crystal & symmetry & theory & optical absorption per unit volume of a small spherical particle in water between 700 and 1350 nm [μm²/μm³] \\
\hline
HfPd2Ag & P4/mmm & ML-DFT (r2SCAN) & 6.39 \\